Output of a DFT surrogate for possibly hypothetical materials (not simulated directly).

N3Co/HfSiO4 interface, with 4.5 O/nm² at the interface
functional: ML-DFT-r2SCAN
remark: a learned potential made the glass; this method failed a lab check
effective work function: 5.20 eV

MoYO4 (C2/c), temp. 300 K
functional: ML-r2SCAN+U
isotopically pure lattice thermal conductivity: 5.7 W/(m K)

Ir2InZn9Er2Y3 (Immm)
functional: ML-DFT-r2SCAN
remark: 4f levels left out
estimated band gap: 0.00 eV

PrKTe2(100) (Fd-3m)
functional: an ML model of the study of adsorption in HSE06+D4 (starting from r2SCAN+rVV10's structures)
adsorption energy of CO by HSE06+D4: -0.54 eV

Ti9V7B12W6C12 (Cmcm)
functional: ML-DFT (LDA)
estimated band gap: 0.00 eV

In3TlS5 (C2/m), lead on the thallium site (Pb_Tl)
functional: ML-r2SCAN+rVV10 with HSE06 band edges
remark: further charges may be stable
transition level above valence band (+1/0): 2.27 eV

TiBaSi3O9 (R-3), neutral missing oxygen atom (v_O), O-rich conditions
functional: ML-DFT-r2SCAN
defect formation energy: 5.75 eV

La3In2 (P4/mbm), (100) surface
functional: ML-RPBE
adsorption energy of O by RPBE: -3.05 eV